Surrogate-model predictions

crystal  symmetry  case  theory  result
rutile tin(IV) oxide  -  Hf_Sn–V_O center  ML-predicted HSE06  binding energy Eb (positive if bound) for (Hf_Sn-V_O)[0] from Hf_Sn[0] + V_O[0] -0.3 eV
h-BN  P63/mmc  Be on B's site next to interstitial Cu  surrogate HSE06  binding energy Eb (positive if bound) for (Be_B-Cu_i)[0] from Be_B[-1] + Cu_i[+1] 1.8 eV